Machine-learning estimates, not calculations

hexagonal tungsten carbide (10-10) deposited on rock-salt gadolinium antimonide (100) / ML-predicted r2SCAN+rVV10 / separation work 2.46 J m-2
fcc copper(100) deposited on tetragonal germanium dioxide (100) / ML-predicted r2SCAN+rVV10 (remark: this method failed a lab check: work of separation) / separation work 0.85 J m-2
hexagonal rhenium(0001) deposited on hexagonal palladium monotelluride (0001) / ML-predicted r2SCAN+rVV10 / separation work 3.03 J m-2
monoclinic niobium triselenide (001) deposited on indium monoselenide (0001) (P63/mmc) / ML-predicted r2SCAN+rVV10 (remark: this method failed a lab check: work of separation) / separation work 0.27 J m-2
orthorhombic Nb2B3(010) deposited on cubic PtSn2(110) / ML-predicted r2SCAN+rVV10 / separation work 2.78 J m-2
hexagonal magnesium(10-10) deposited on hexagonal scandium monotelluride (10-10) / ML-predicted r2SCAN+rVV10 / separation work 0.51 J m-2
Fm-3m ScB12(111) on P63/mmc Ti2AlC(0001) / ML-predicted r2SCAN+rVV10 / separation work 8.41 J m-2
Pt3Sn(111)/Ti-ended titanium silicon carbide (0001) (312 MAX structure) / ML-predicted r2SCAN+rVV10 (remark: this method has passed no lab check, and failed one on pairs that react) / ideal work of separation (W_sep) 5.01 J m-2
Heusler Co2FeSi(111) deposited on monoclinic lanthanum niobate (110) / ML-predicted r2SCAN+rVV10 (remark: this method failed a lab check: work of separation) / separation work 1.35 J m-2
cubic beryllium sulfide (110) deposited on monoclinic barium bismuthate (111) / ML-predicted r2SCAN+rVV10 / separation work 1.61 J m-2
P63/mmc Zr2InN(0001) on Im-3m W(110) / ML-predicted r2SCAN+rVV10 / separation work 5.06 J m-2
P63/mmc Pm(0001) on Pa-3 RuTe2(100) / ML-predicted r2SCAN+rVV10 (remark: this method failed a lab check: work of separation) / separation work 2.51 J m-2
cubic ytterbium(110) deposited on cubic cadmium telluride (110) / ML-predicted r2SCAN+rVV10 (remark: this method failed a lab check: work of separation) / separation work 1.61 J m-2
hexagonal ZrNi3(0001) deposited on orthorhombic yttrium orthoaluminate (110) / ML-predicted r2SCAN+rVV10 (remark: this method failed a lab check: work of separation) / separation work 1.96 J m-2
cubic yttrium phosphide (100) deposited on cubic lutetium monosulfide (100) / ML-predicted r2SCAN+rVV10 / separation work 0.82 J m-2
trigonal CaMg2Sb2(0001) deposited on rhombohedral RbHoSe2(10-11) / ML-predicted r2SCAN+rVV10 / separation work 0.46 J m-2
orthorhombic CaAg(010) deposited on hexagonal palladium silicide (10-10) / ML-predicted r2SCAN+rVV10 / separation work 2.24 J m-2
tetragonal cobalt distannide (110) deposited on tetragonal thallium indium ditelluride (110) / ML-predicted r2SCAN+rVV10 (remark: this method failed a lab check: work of separation) / separation work 0.8 J m-2
cubic silicon(111) deposited on hexagonal copper scandium oxide (10-10) / ML-predicted r2SCAN+rVV10 / separation work 1.64 J m-2
cubic zirconia(111) deposited on antifluorite beryllium carbide (111) / ML-predicted r2SCAN+rVV10 / separation work 0.75 J m-2
Fd-3m SrPd2(100) on P63/mmc Ti2AlC(0001) / ML-predicted r2SCAN+rVV10 / separation work 3.25 J m-2
cubic Mo3Ge(100) deposited on D022 NbGa3(101) / ML-predicted r2SCAN+rVV10 / separation work 3.64 J m-2
fcc silver(100) deposited on cubic copper niobium selenide (100) / ML-predicted r2SCAN+rVV10 (remark: this method failed a lab check: work of separation) / separation work 1.05 J m-2
D022 NbGa3(112) deposited on cubic FeNi3(110) / ML-predicted r2SCAN+rVV10 / separation work 4.09 J m-2
cubic dysprosium dihydride (111) deposited on monoclinic lutetium niobate (110) / ML-predicted r2SCAN+rVV10 (remark: this method failed a lab check: work of separation) / separation work 1.18 J m-2
C49 zirconium disilicide (010) deposited on orthorhombic strontium hydride (100) / ML-predicted r2SCAN+rVV10 (remark: this method failed a lab check: work of separation) / separation work 1.97 J m-2
orthorhombic SrNbO3(100) deposited on tetragonal InGaAs2(112) [zincblende (110)] / ML-predicted r2SCAN+rVV10 (remark: this method failed a lab check: work of separation) / separation work 1.4 J m-2
hexagonal beryllium(0001) deposited on hexagonal Ti2InN(0001) / ML-predicted r2SCAN+rVV10 / separation work 4.46 J m-2
rock-salt terbium monotelluride (100) deposited on tetragonal TaMoN(001) / ML-predicted r2SCAN+rVV10 / separation work 1.15 J m-2
monoclinic Pt3Si(10-1) deposited on hexagonal BaAg5(11-21) / ML-predicted r2SCAN+rVV10 / separation work 2.33 J m-2
I4/mcm Ta2Ni(101) on Pnma Pd3B(110) / ML-predicted r2SCAN+rVV10 / separation work 4.53 J m-2
zirconium(0001)/lithium tantalate (11−20) (lithium niobate structure) / ML-predicted r2SCAN+rVV10 (remark: this method failed a lab check: a work of adhesion's change between two substrates) / ideal work of separation (W_sep) 2.52 J m-2